Machine-learning estimates, not calculations

When tetragonal Pd4S(110) on top of fcc Au(111) is calculated with estimated r2SCAN+rVV10, the work of separation is 2.65 J/m².
When Pbcm TlF(001) on I-42m Cu2ZnGeSe4(101) is calculated with estimated r2SCAN+rVV10, the work of separation is 0.33 J/m².
When chalcopyrite-type CuPN2(101) on top of orthorhombic GaO2H(100) is calculated with estimated r2SCAN+rVV10, the work of separation is 0.72 J/m².
When hexagonal CdS(10-10) on top of orthorhombic SrGd2O4(100) is calculated with estimated r2SCAN+rVV10, the work of separation is 0.64 J/m².